Estimates for ideal, clean interfaces

Hf3Te2 (001) grown on MgTi2O5 (110) by ML-r2SCAN+rVV10 (remark: this method failed a lab check: work of separation) → work of separation per unit area 0.36 J m⁻²
RuO2 (101) grown on Nb5N6 (0001) by ML-r2SCAN+rVV10 → work of separation per unit area 3.24 J m⁻²
Fm-3m Co(100) on Pm-3m HfRu(110) by ML-r2SCAN+rVV10 → work of separation per unit area 4.25 J m⁻²
Fm-3m Au(100) on P21/m Ta2Se3(10-1) by ML-r2SCAN+rVV10 → work of separation per unit area 0.93 J m⁻²
Im-3m Fe(100) on Fm-3m Th(110) by ML-r2SCAN+rVV10 → work of separation per unit area 3.54 J m⁻²
NbAs (001) grown on TaC (100) by ML-r2SCAN+rVV10 → work of separation per unit area 2.99 J m⁻²
1T'-MoTe2 (001) grown on fcc Co (100) by ML-r2SCAN+rVV10 → work of separation per unit area 1.37 J m⁻²
Zr2Ni (110) grown on Al (111) by ML-r2SCAN+rVV10 → work of separation per unit area 3.3 J m⁻²
Pm-3m Ti3InN(100) on Pm-3m AuZn(110) by ML-r2SCAN+rVV10 → work of separation per unit area 2.73 J m⁻²
Fm-3m Ni(110) on Fm-3m ErSb(100) by ML-r2SCAN+rVV10 → work of separation per unit area 2.63 J m⁻²
P63/mmc Zr(10-10) on Pm-3m Cu3Au(100) by ML-r2SCAN+rVV10 → work of separation per unit area 3.65 J m⁻²
HoRh (110) grown on Mo5Si3 (100) by ML-r2SCAN+rVV10 → work of separation per unit area 3.47 J m⁻²
P63/mmc Zr2InN(0001) on P63/mmc TaS2(0001) by ML-r2SCAN+rVV10 → work of separation per unit area 4.2 J m⁻²
tetragonal ZrO2 (101) grown on OsAs2 (010) by ML-r2SCAN+rVV10 → work of separation per unit area 0.73 J m⁻²
TiAlN2 (001) [rock salt (100)] grown on InSe (0001) [P63/mmc] by ML-r2SCAN+rVV10 (remark: this method failed a lab check: work of separation) → work of separation per unit area 0.83 J m⁻²
Ti2O (0001) grown on TiC (100) by ML-r2SCAN+rVV10 → work of separation per unit area 4.17 J m⁻²
Rh2P (100) grown on Ta2B (001) by ML-r2SCAN+rVV10 → work of separation per unit area 6.13 J m⁻²
TaNi3 (001) grown on HfB2 (0001) by ML-r2SCAN+rVV10 → work of separation per unit area 5.36 J m⁻²
Si3N4 (10−10) (β-silicon nitride type) with an Al (001) overlayer by ML-r2SCAN+rVV10 (remark: this method failed its lab check) → interface separation energy 2.36 J m⁻²
Ti5Se4 (110) grown on TiSi2 (010) [Cmcm] by ML-r2SCAN+rVV10 → work of separation per unit area 2.06 J m⁻²
Nb (110) grown on PdGe (011) by ML-r2SCAN+rVV10 → work of separation per unit area 3.25 J m⁻²
HoMg (110) grown on BaCO3 (101) by ML-r2SCAN+rVV10 (remark: this method failed a lab check: work of separation) → work of separation per unit area 1.13 J m⁻²
Pm-3n Mo3Ge(111) on C2/m Nb2Se(100) by ML-r2SCAN+rVV10 → work of separation per unit area 2.84 J m⁻²
FeCo (110) grown on trigonal GeO2 (10-11) by ML-r2SCAN+rVV10 (remark: this method failed a lab check: work of separation) → work of separation per unit area 2.07 J m⁻²
Nb5Ge3 (110) grown on HfGe2 (010) by ML-r2SCAN+rVV10 → work of separation per unit area 3.38 J m⁻²
SrGa4 (112) grown on Sr3P4 (100) by ML-r2SCAN+rVV10 (remark: this method failed a lab check: work of separation) → work of separation per unit area 1.05 J m⁻²
K (100) grown on Ir2P (110) by ML-r2SCAN+rVV10 → work of separation per unit area 1.45 J m⁻²
cubic TaN (100) grown on ZrB2 (10-11) by ML-r2SCAN+rVV10 → work of separation per unit area 3.08 J m⁻²
CuAu3 (100) grown on CuScO2 (11-20) by ML-r2SCAN+rVV10 (remark: this method failed a lab check: work of separation) → work of separation per unit area 1.31 J m⁻²
W5Si3 (100) grown on PbS (100) by ML-r2SCAN+rVV10 (remark: this method failed a lab check: work of separation) → work of separation per unit area 1.48 J m⁻²
orthorhombic perovskite-type YAlO3 (001) with a Sb (0001) overlayer by ML-r2SCAN+rVV10 (remark: this method failed a lab check: a work of adhesion's change between two substrates) → interface separation energy 0.43 J m⁻²
Ta2C (0001) grown on In (101) by ML-r2SCAN+rVV10 → work of separation per unit area 3.27 J m⁻²